# Estimates from a network trained on simulations for materials that may not exist (not simulated directly)

Task: estimate the ML-r²SCAN with HSE06 band edges result for an iron dopant on a scandium site (FeSc) in scandium(III) sulfide in C2/m, no. 12 (in the growth that favours it most) (remark: further charges may be stable).
Answer: defect formation energy E^f for a mid-gap Fermi level 0.69 eV

Q: What does ML-r²SCAN+rVV10 with HSE06 band edges give for SrCl2(111) (Fm-3m) on a Si3N4(10-10) (P31c) substrate?
A: The hole barrier from SrCl2 into Si3N4 is -1.46 eV.

Q: What does ML-r²SCAN give for the (211) surface of Hg2Ti3O8 in P21/c?
A: The surface formation energy is 0.68 J m⁻².

Task: estimate the ML-r²SCAN+rVV10 with HSE06 band edges result for R-3m PdCoO2(01-12) on R-3m RbLaS2(10-14) (remark: this method failed a lab check).
Answer: electron barrier height 1.72 eV

Q: What does ML-PBEsol with spin–orbit coupling give for Ir3Co in Pm-3m, no. 221?
A: The ρ(300 K) is 17.5 μΩ-cm.

Q: What does ML-r²SCAN give for InCo2U2 (110) in P4/mbm, no. 127?
A: The electron work function is 3.82 eV.

Q: What does ML-r²SCAN give for SnFe2CrC in C2/m, no. 12?
A: The ρ(300 K) is 58 μΩ-cm.

Task: estimate the ML-r²SCAN result for Bi2Sr5O2 (110) in Pbam, no. 55.
Answer: valence band maximum below the vacuum level 2.38 eV

Q: What does ML-r²SCAN give for Mo2MnS4 in C2/m, no. 12?
A: The bulk elastic modulus is 89 GPa.

Task: estimate the ML-r²SCAN with HSE06 band edges result for the Be5Au/Si(110) interface, with Li segregated at the interface (remark: this method failed a lab check).
Answer: electron barrier height 0.44 eV

Task: estimate the ML-HSE06 with spin–orbit coupling result for a CdSe/AlP heterostructure, (001) orientation, at the in-plane lattice constant of GaSb (remark: this method failed a lab check).
Answer: hole barrier from CdSe into AlP -0.46 eV

Task: estimate the ML-HSE06 with spin–orbit coupling result for a SiGe (Ge fraction 0.25)/SiGe (Ge fraction 0.59375) heterostructure, (110) orientation, at the in-plane lattice constant of Ge (remark: this method failed a lab check).
Answer: hole barrier from Si0.75Ge0.25 into Si0.40625Ge0.59375 -0.18 eV